LiV3Se4 in C2/m, no. 12, (201) slab; ML-r2SCAN; ionisation energy 4.7 eV
Re6GaAs13 in R3m, no. 160, (11-20) slab; ML-r2SCAN; ionisation energy 4.9 eV
Pa3TaFe4O16 in Pmmm, no. 47, (201) slab; ML-r2SCAN+U; ionisation energy 6.4 eV
Na2ScPuS4 in P2/m, (001) surface; ML-r2SCAN+rVV10; ionisation energy 2.4 eV
Sr2MgN2 in I4/mmm, no. 139, (110) slab; ML-r2SCAN; ionisation energy 3.0 eV
In4O7 in P-1, (110) surface; ML-r2SCAN+rVV10; ionisation energy 6.3 eV
SeF4 in Fdd2, no. 43, (010) slab; ML-r2SCAN+rVV10; ionisation energy 9.3 eV
Na4Zn3Se5 in Pnma, no. 62, (100) slab; ML-r2SCAN+rVV10; ionisation energy 4.4 eV
Ni2Ge3O8 in C2/m, no. 12, (001) slab; ML-r2SCAN+U+rVV10; ionisation energy 6.8 eV
BaAl2TeO6 in Pc, (21-1) surface; ML-r2SCAN; ionisation energy 5.7 eV
Ca3CdO4 in Pmmn, no. 59, (011) slab; ML-r2SCAN+rVV10; ionisation energy 4.3 eV
MnSr(BO3)2 in R-3, no. 148, (10-14) slab; ML-r2SCAN; ionisation energy 6.2 eV
Ge2Te3 in P21/c, no. 14, (100) slab; ML-r2SCAN+rVV10; ionisation energy 5.2 eV
BeAlGaAs4 in I-42d, no. 122, (110) slab; ML-r2SCAN; ionisation energy 5.2 eV
Cu6Fe2O9 in P-31m, no. 162, (2-1-12) slab; ML-r2SCAN; ionisation energy 5.2 eV
Ca2TeI2 in R-3m, no. 166, (0001) slab; ML-r2SCAN+rVV10; ionisation energy 6.3 eV
Sr2AlNbO6 in R-3m, (01-18) surface; ML-r2SCAN; ionisation energy 6.0 eV
Sm2US5 in Pnma, no. 62, (001) slab; ML-r2SCAN+rVV10 (remark: 4f levels left out); ionisation energy 5.4 eV
Na2BaS2 in Ibam, no. 72, (010) slab; ML-r2SCAN+rVV10; ionisation energy 4.4 eV
GeO2 in Fm-3m, (111) surface; ML-r2SCAN; ionisation energy 8.3 eV
CdSe in P-3m1, no. 164, (0001) slab; ML-r2SCAN+rVV10; ionisation energy 6.2 eV
Li4Y3BiS8 in R-3m, no. 166, (10-14) slab; ML-r2SCAN+rVV10; ionisation energy 5.3 eV
Cs2TlMoCl6 in Fm-3m, no. 225, (111) slab; ML-r2SCAN+U; ionisation energy 5.3 eV
Ti3Zn2Cd6GeO16 in Fd-3m, (211) surface; ML-r2SCAN; ionisation energy 5.9 eV